* Rh₂P/AlGaAs₂(110) stack: ML-r²SCAN with HSE06 band edges (remark: this method failed a lab check) Schottky barrier Φn 0.85 eV
* Ta₃B₈Mo₃W₆ (#164): ML-r²SCAN+rVV10 elastic shear modulus 201 GPa
* MoPbSe2F2 (P4mm), (113) surface: ML-r²SCAN specific surface energy 0.41 J/m^2
* Al₄CO₄(010) [Cmc2₁] on top of Sr₂Nb₂O₇(010) [Cmc2₁]: ML-r²SCAN+rVV10 with HSE06 band edges VBO (Al₄CO₄ − Sr₂Nb₂O₇) 0.63 eV
* YOF(0001)/V(110) interface: ML-r²SCAN+rVV10 with HSE06 band edges Schottky barrier Φn 2.23 eV
* Au(111) on LaScO3(001) (orthorhombic perovskite structure): ML-r²SCAN+rVV10 with HSE06 band edges Schottky barrier Φn 3.26 eV
* MnInF5 (Cmcm), (110) surface, from the bulk band edges: ML-r²SCAN+U E_vac − E_VBM 6.78 eV
* Sr2ZnS3 (Pnma), Fe on Zn's site, in the growth that favours it most: ML-r²SCAN with HSE06 band edges (remark: further charges may be stable) formation energy with the Fermi level at midgap 0.01 eV